Provenance: each value below was estimated by a machine-learned model emulating the named method, and none was calculated or measured. Some random noise has been added.

For one Au atom in an interstitial position and interstitial Ni on neighbouring sites in silicon, the pair binding energy (neutral charge states, negative if unbound) expected from ML-predicted HSE06 is 1.0 eV.
In the ML-predicted HSE06 description of W at a site normally held by Ge immediately neighbouring Zr at a site normally held by Ge in Ge (remark: all defects neutral), the defect-pair binding energy is about 1.4 eV.
For reference, the ML-predicted HSE06 binding energy of the added interstitial for the defect in Ge made by adding a single Ni interstitial to the vacancy-centred Sb3V cluster (remark: all defects neutral) is about 2.4 eV.
For the neutral complex binding energy of one Al atom in place of a host Ge atom next to one Na atom in place of a host Ge atom in SiGe, ordered as zinc blende (the real alloy is random), ML-predicted HSE06 yields 1.0 eV.
